Estimates for ideal, clean interfaces

According to ML-predicted r2SCAN+rVV10, AuSn(10-11) [P6₃/mmc] on Na₂S(111) [Fm-3m] (remark: this method failed a lab check: work of separation) has a work of separation of 0.7 J/m².
At the ML-predicted r2SCAN+rVV10 level, Bi₂O₂S(110) [Pnnm] on K₂MgH₄(001) [I4/mmm] shows a work of separation of 0.5 J/m².
According to ML-predicted r2SCAN+rVV10, Pt(110) [Fm-3m] on KN₃(100) [I4/mcm] (remark: this method failed a lab check: work of separation) has a work of separation of 0.9 J/m².
According to ML-predicted r2SCAN+rVV10, LaRh(001) [Cmcm] on MoO₂(100) [P2₁/c] has a work of separation of 1.8 J/m².
At the ML-predicted r2SCAN+rVV10 level, Sn(100) [I4₁/amd] on Ta₃B₂(110) [P4/mbm] shows a work of separation of 3.3 J/m².
According to ML-predicted r2SCAN+rVV10, BaMoO₃(111) [Pm-3m] on YbHg(110) [Pm-3m] has a work of separation of 2.3 J/m².
According to ML-predicted r2SCAN+rVV10, Hf₅Si₃(0001) [P6₃/mcm] on Nd₂O₃(01-11) [P-3m1] (remark: this method failed a lab check: work of separation) has a work of separation of 2 J/m².
According to ML-predicted r2SCAN+rVV10, Fd-3m C(100) on I-42d CuBS2(101) has a work of separation of 2.1 J/m².
According to ML-predicted r2SCAN+rVV10, rock salt-structured VN(001) with a Sr(001) overlayer (remark: this method has passed no lab check, and failed one on pairs that react) has a work of separation of 1.2 J/m².
According to ML-predicted r2SCAN+rVV10, P4/mmm TiAl(101) on P213 CoSi(110) has a work of separation of 3.2 J/m².
At the ML-predicted r2SCAN+rVV10 level, P6/mmm YCu5(0001) on Im-3m Na(111) shows a work of separation of 1.4 J/m².
According to ML-predicted r2SCAN+rVV10, InS(100) [Pnnm] on Sr₂Ta₂O₇(010) [Cmcm] has a work of separation of 0.5 J/m².